Estimates for ideal, clean interfaces

formula  theory  remark  work of separation [J/m²]
P-6m2 LiPd(0001) on R-3 SbI3(0001)  ML-estimated r2SCAN+rVV10  this method failed a lab check: work of separation  1.62
Fm-3m SrCl2(111) on F-43m HfPdSn(110)  ML-estimated r2SCAN+rVV10  -  0.78
film of CaCd2Sb2(0001) [P-3m1] on AgI(111)A [F-43m]  ML-estimated r2SCAN+rVV10  -  0.6
Ir(111) in contact with MgGa2O4(001)  ML-estimated r2SCAN+rVV10  this method failed a lab check: a work of adhesion's change between two substrates  1.08
film of Ni3Si(111) [Pm-3m] on TaNi3(001) [Pmmn]  ML-estimated r2SCAN+rVV10  -  4.89
Cu(001) in contact with YSi(010)  ML-estimated r2SCAN+rVV10  this method has passed no lab check, and failed one on pairs that react  2.25
P-6m2 WC(11-20) on I4/mcm Ba3SiO5(110)  ML-estimated r2SCAN+rVV10  this method failed a lab check: work of separation  1.98
Pm-3m YPt3(110) on P-6m2 MoP(10-10)  ML-estimated r2SCAN+rVV10  -  3.68
Cr(110) in contact with C-ended Ti3AlC(111)  ML-estimated r2SCAN+rVV10  this method has passed no lab check, and failed one on pairs that react  4.72
film of HfTe5(021) [Cmcm] on TiB2(0001) [P6/mmm]  ML-estimated r2SCAN+rVV10  -  3.25
film of Pt2Si(100) [I4/mmm] on W(110) [Pm-3n]  ML-estimated r2SCAN+rVV10  -  4.4
P-3m1 Co2AlSi2(0001) on C2/m Y2Si2O7(110)  ML-estimated r2SCAN+rVV10  this method failed a lab check: work of separation  1.08
film of NdSb(100) [Fm-3m] on ScN(100) [Fm-3m]  ML-estimated r2SCAN+rVV10  this method failed a lab check: work of separation  0.87
film of Nb3B4(001) [Immm] on CdSe(11-20) [P63mc]  ML-estimated r2SCAN+rVV10  this method failed a lab check: work of separation  2
film of IrSi(101) [Pnma] on InGaAs2(001) [P-4m2] [zincblende (100)]  ML-estimated r2SCAN+rVV10  this method failed a lab check: work of separation  1.57
film of Co2FeAl(110) [Fm-3m] on MoC(10-10) [P-6m2]  ML-estimated r2SCAN+rVV10  -  4.87